The neutral V_Pb defect in PdAu2Pb2 intermetallic [R-3m, rhombohedral] was studied in ML-r2SCAN, where its change in net spin moment caused by a single vacancy equals 0.001 Bohr magnetons.

The neutral V_Se defect in SrSn2Se3 (strontium tin selenide) [C2/m, monoclinic] was studied in ML-r2SCAN+rVV10, where its change in net spin moment caused by a single vacancy equals 0.000 Bohr magnetons.

Within ML-r2SCAN, the neutral V_Co defect in BaLaAl9Co3 intermetallic [Pmmm, orthorhombic] is found to have a change in net spin moment caused by a single vacancy of 0.003 Bohr magnetons.

Within ML-r2SCAN, the neutral V_O defect in Al2CuNdLa2O9 [C2/c, monoclinic] (remark: 4f moments left out) is found to have a change in net spin moment caused by a single vacancy of 0.011 Bohr magnetons.

The neutral V_Cu defect in IrCu5Fe2Ga2Y6 [Cmmm, orthorhombic] was studied in ML-r2SCAN, where its change in net spin moment caused by a single vacancy equals 0.026 Bohr magnetons.

Within ML-r2SCAN, the neutral V_O defect in CaSiO3 [C2/c, monoclinic] is found to have a change in net spin moment caused by a single vacancy of 0.000 Bohr magnetons.

The neutral V_O defect in Ru3SnO18As4 [C2/m, monoclinic] was studied in ML-r2SCAN, where its change in net spin moment caused by a single vacancy equals 0.013 Bohr magnetons.

A neutral O vacancy in SrOsO3 [Pm-3m] was studied in ML-PBEsol, where its change in net spin moment caused by a single vacancy equals 0.025 Bohr magnetons.

Within ML-r2SCAN+U, the neutral V_O defect in Ca2MgFeC4O12 [P-1, triclinic] is found to have a change in net spin moment caused by a single vacancy of 0.001 Bohr magnetons.

Within ML-PBEsol, a neutral N vacancy in MgSc2MoN3 [I-43m] is found to have a change in net spin moment caused by a single vacancy of 0.006 Bohr magnetons.

The neutral V_Se defect in AgBe2InSe4 (silver beryllium indium selenide) [I-42m, tetragonal] was studied in ML-r2SCAN, where its change in net spin moment caused by a single vacancy equals 0.001 Bohr magnetons.

Within ML-r2SCAN, a neutral Sc vacancy in Sc3TiAl8 [R3m] is found to have a change in net spin moment caused by a single vacancy of 0.004 Bohr magnetons.

The neutral V_Ba defect in BaFeSi (barium iron silicide) [P213, cubic] was studied in ML-r2SCAN, where its change in net spin moment caused by a single vacancy equals 0.051 Bohr magnetons.

A neutral Ga vacancy in SrYGa7Ag [P-3m1] was studied in ML-r2SCAN, where its change in net spin moment caused by a single vacancy equals 0.001 Bohr magnetons.

Within ML-r2SCAN, a neutral Se vacancy in NiAsSe [P213] is found to have a change in net spin moment caused by a single vacancy of 0.001 Bohr magnetons.

The neutral Vac_Cu defect in Tl2CuVSe4 (thallium copper vanadium selenide) [Fddd, orthorhombic] was studied in ML-r2SCAN+rVV10, where its change in net spin moment caused by a single vacancy equals -0.002 Bohr magnetons.

Within ML-r2SCAN, a neutral N vacancy in La3AgN [Pnma] is found to have a change in net spin moment caused by a single vacancy of 0.006 Bohr magnetons.

Within ML-r2SCAN, the neutral V_Te defect in La4GeTe4 [C2/m, monoclinic] is found to have a change in net spin moment caused by a single vacancy of 0.002 Bohr magnetons.

Within ML-r2SCAN, the neutral V_O defect in NaNiCoO4 (sodium nickel cobalt oxide) [C2/m, monoclinic] is found to have a change in net spin moment caused by a single vacancy of 0.009 Bohr magnetons.

Within ML-r2SCAN+rVV10, the neutral V_S defect in CaSnS2 (calcium tin sulfide) [R-3m, rhombohedral] is found to have a change in net spin moment caused by a single vacancy of 0.000 Bohr magnetons.

A neutral N vacancy in CdSiN2 [Pmc21] was studied in ML-r2SCAN, where its change in net spin moment caused by a single vacancy equals 0.047 Bohr magnetons.

Within ML-r2SCAN+rVV10, the neutral V_In defect in InScSe (indium scandium selenide) [Cmcm, orthorhombic] is found to have a change in net spin moment caused by a single vacancy of 0.001 Bohr magnetons.

The neutral V_Ag defect in Ba2NiAgP2 (barium nickel silver phosphide) [Pmma, orthorhombic] was studied in ML-r2SCAN+rVV10, where its change in net spin moment caused by a single vacancy equals 0.004 Bohr magnetons.

The neutral V_O defect in La3CrO6 (lanthanum chromium oxide) [Cmc21, orthorhombic] was studied in ML-r2SCAN, where its change in net spin moment caused by a single vacancy equals 0.930 Bohr magnetons.